{"compound": "Hf2Ag2Pd3Rh", "space_group": "Immm", "method": "ML-r2SCAN meta-GGA", "ΔEf [eV/atom]": -0.58}
{"compound": "CdSb2F12 (1-12)", "space_group": "P-1", "method": "ML-r2SCAN+rVV10", "surface energy [J m⁻²]": 0.26}
{"compound": "RuLaTe4", "space_group": "Pc", "method": "ML-r2SCAN meta-GGA", "remark": "without LO-TO splitting", "highest-frequency Γ mode without LO–TO splitting [1/cm]": 210}
{"compound": "AgAl5S8", "space_group": "R-3m", "method": "ML-r2SCAN meta-GGA", "bulk elastic modulus [GPa]": 87}
{"compound": "Fe2LiTl3O8", "space_group": "P-3m1", "method": "ML-HSE06 hybrid DFT", "estimated energy gap [eV]": 1.92}
{"compound": "amorphous Mg86Si14 oxynitride with 21% N", "method": "ML-r2SCAN+rVV10", "remark": "a learned potential made the glass", "mass density (ρ) [g/cc]": 2.88}
{"compound": "CrB4", "space_group": "Immm", "method": "ML-revTPSS", "ΔEf [eV/atom]": -0.33}
{"compound": "Ca3BaF8 (221)", "space_group": "Pm-3m", "method": "ML-r2SCAN meta-GGA", "surface energy [J m⁻²]": 0.46}
{"compound": "Cd2ZnP3Se3S6", "space_group": "Ibam", "system": "point defect P_S", "method": "ML-r2SCAN with HSE06 band edges", "remark": "further charges may be stable", "(+/0) thermodynamic transition level above the valence band edge [eV]": 0.57}
{"compound": "junction between Ge0.90625Si0.09375 and GaP0.1875As0.8125, strained to GaAs (001)", "method": "ML-HSE06 + spin-orbit coupling", "remark": "this method failed a lab check", "valence band step from GaAs0.8125P0.1875 to Si0.09375Ge0.90625 [eV]": 0.56}
{"compound": "AlTiRh", "space_group": "P4/nmm", "method": "ML-r2SCAN meta-GGA", "bulk elastic modulus [GPa]": 165}
{"compound": "Pb/diamond (111)", "method": "ML-r2SCAN meta-GGA", "interface energy [J m⁻²]": 3.87}